Predictions of a model fitted to DFT for possibly hypothetical materials (not simulated directly)

[ML-r2SCAN+rVV10] HfO2-TiO2-GeO2 glass (molar ratio 56:26:18) (remark: a learned potential made the glass): tensile modulus = 125 GPa
[an ML model of a dielectric-dependent hybrid with spin–orbit coupling] PbTi0.25Ge0.75O3/Ba0.5Pb0.5HfO3 on KSbO3(001) (remark: this method failed a lab check): CBO (second layer − the first layer) = 0.9 eV
[ML-r2SCAN+rVV10] monolayer ZrS3/ZrSiTe: unrelaxed separation energy per unit area = 0.3 J/m2
[ML-r2SCAN+rVV10] Se63Ge25As12 glass (remark: a learned potential made the glass): mass per unit volume = 4.2 g/cm^3
[ML-r2SCAN] Ba8ZnPd5 (space group I-4), neutral vacancy on the Pd sublattice (VPd), Pd-rich: formation energy = 1.0 eV
[ML-r2SCAN] KFe2B6 (space group Immm): plasma frequency = 1.9 eV
[ML-r2SCAN+rVV10] La3GaTe6 (space group Cmc21): B_0 = 40 GPa
[ML-r2SCAN with HSE06 band edges] VIr3 on H-terminated diamond(110) (remark: this method failed a lab check): Schottky barrier to the conduction band = 4.9 eV
[ML-r2SCAN] AlGaN2 (000-1) contacted by Zr3Ga2: γ_int = -0.3 J/m2
[ML-r2SCAN] (100) CdZnSi2As4 surface (space group I-4), from the bulk band edges: ionisation energy = 5.2 eV
[ML-r2SCAN+rVV10] (100) Ba12LiLa4H5O11 surface (space group C2/c): γ_surf = 0.4 J/m2
[ML-HSE06] Mg2Tl6Zn9Ge2Se16 (space group P-1): estimated VBM–CBM gap = 1.6 eV
[ML-HSE06 on a learned potential's paths] CdCu2O4 (space group I4_1/a), Cd vacancy (V_Cd) diffusion, ion charge: 2, path: the easiest: migration energy = 1.4 eV
[ML-r2SCAN] (101) K3MgF5 surface (space group I4/mcm): ionisation energy = 6.4 eV
[ML-r2SCAN with HSE06 band edges] In2TiO5 (space group Pnma), S on O's site (remark: further charges may be stable): (+/0) CTL above the VBM = 1.6 eV
[ML-r2SCAN+U] Fe6O7 (space group P1): G-modulus = 58 GPa
[ML-PBEsol] Y7HfV6Co5 (space group F-43m): electrical resistivity at 300 K = 210 μΩ-cm
[ML-r2SCAN and r2SCAN+rVV10] rubidium tetrathiomolybdate (space group P-42m): electronic dielectric constant = 4.1
[ML-r2SCAN] Hf2Co15Ni9Ge4 (space group C2/m): estimated VBM–CBM gap = 0.0 eV
[ML-r2SCAN] In4C2SeS (space group I-4): electronic dielectric constant = 9
[ML-r2SCAN+rVV10 with HSE06 band edges] P6_3/m AcBr3 (10-10) on Cmce Ba2PdF6 (100): VBO (film − the substrate) = 0.9 eV
[ML-r2SCAN+rVV10] (210) Al2SiHgSb3As surface (space group C2): γ_surf = 0.7 J/m2
[ML-PBEsol] AgAl3 (space group C2/m): G-modulus = 39 GPa
[ML-r2SCAN] In3CaF6 (space group P2_1/c): hole effective mass m_p* = 3 mₑ
[ML-r2SCAN+rVV10] SiO2-SnO2-ZrO2 glass (molar ratio 73:21:6) (remark: a learned potential made the glass): mass per unit volume = 3.1 g/cm^3
[ML-r2SCAN] (121) GdAg2O4 surface (space group I4_1/a): γ_surf = 1.2 J/m2
[ML-HSE06] Cu2HgIn2S5 (space group Cm), interstitial H atom (H_i) (remark: further charges may be stable): (+/0) CTL above the VBM = 0.7 eV
[ML-r2SCAN+D4] Mg9MnCdSe12 (space group P-43m): Tr(κ_L)/3 of the isotopically pure material at 300 K (BTE, r2SCAN functional) = 7 W m⁻¹ K⁻¹
[an ML model of the study of adsorption in HSE06+D4 (starting from r2SCAN's structures)] (001) MgLa2Po4 surface (space group Pnma): S* adsorption energy ΔE_ads (hybrid DFT, HSE06+D4) = -0.4 eV
[ML-r2SCAN] (101) Sr4N2S surface (space group Pnma): ionisation energy = 2.3 eV
[ML-r2SCAN+rVV10] Ca (001)–Si3N4 (10−10) (β-silicon nitride structure) interface (remark: this method failed a lab check): work of separation = 2.6 J/m2
[an ML model of a dielectric-dependent hybrid with spin–orbit coupling] K0.5Ag0.5TaO3/Ba0.5Pb0.5TiO3 on NdScO3(001) (remark: this method failed a lab check): VBO (first layer − the second layer) = -0.6 eV